hexagonal CuFe2Pd8 (P6_122)
functional: ML-r2SCAN
plasma frequency: 4.3 eV

Hf2NiAu3Al2 (P3m1)
functional: ML-r2SCAN
plasma frequency: 3.3 eV

rhombohedral Ca2Pt7 (R-3m)
functional: ML-r2SCAN
plasma frequency: 3.7 eV

Li5Pd4Rh15 (C2/c)
functional: ML-r2SCAN
plasma frequency: 3.6 eV

Co2Au (Immm)
functional: ML-r2SCAN
plasma frequency: 6.4 eV

orthorhombic GeRu3Y4 (Pmm2)
functional: ML-r2SCAN
plasma frequency: 2.5 eV

tetragonal BaCo4Ge9Ni12Sn3 (I-4m2)
functional: ML-r2SCAN
plasma frequency: 2.7 eV

monoclinic Ni4Si2Sn9Y4Zr10 (Pm)
functional: ML-r2SCAN
plasma frequency: 1.7 eV

orthorhombic Hf2MgN4Zr (Imma)
functional: ML-r2SCAN
plasma frequency: 5.8 eV

AlNi5Po (C2/m)
functional: ML-r2SCAN
plasma frequency: 3.3 eV

Cu8AgSi2 (Immm)
functional: ML-r2SCAN
plasma frequency: 6.1 eV

LaHfCo6Ti4 (P1)
functional: ML-r2SCAN
plasma frequency: 2.0 eV

La5Ti5Al3In2Pt10 (Cm)
functional: ML-r2SCAN
plasma frequency: 1.9 eV

rhombohedral Pd2Rh5 (R-3m)
functional: ML-r2SCAN
plasma frequency: 7.1 eV

Y2Rh2In3 (C2/m)
functional: ML-r2SCAN
plasma frequency: 3.9 eV

tetragonal Ga2NiRhTh (P4/nmm)
functional: ML-r2SCAN
plasma frequency: 3.9 eV

tetragonal Al8CaCu4 (I4/mmm)
functional: ML-r2SCAN
plasma energy ħω_p (r2SCAN): 4.6 eV

AlAu6Cr (Cmmm)
functional: ML-r2SCAN
plasma frequency: 4.9 eV

Cu5Te9Mo2W (I-4m2)
functional: ML-r2SCAN+rVV10, from the Fermi surface
mean plasma frequency: 1.1 eV

orthorhombic HfPtZr (Fmmm)
functional: ML-r2SCAN, from the Fermi surface
mean plasma frequency: 2.8 eV

monoclinic Al4MnZn (P2/c)
functional: ML-r2SCAN
plasma frequency: 3.3 eV

tetragonal AlRh2V (P4/mmm)
functional: ML-r2SCAN
plasma frequency: 4.2 eV

tetragonal GeHf5Sn2 (I4/mcm)
functional: ML-r2SCAN
plasma frequency: 2.8 eV

rhombohedral In13Pd13Zn4 (R-3)
functional: ML-r2SCAN
plasma frequency: 5.1 eV